At the ML-r2SCAN+D3 level, glassy germanium-silicon-arsenic-tellurium-selenium (5 at.% Ge, 13 at.% Si, 25 at.% As, 29 at.% Te and 28 at.% Se) (remark: a learned potential made the glass) shows an energy of formation of -0.06 eV/atom. According to ML-DFT-r2SCAN, a dilute P solute in Rh (space group Fm-3m) has a solution energy relative to the elemental solute of -0.63 eV.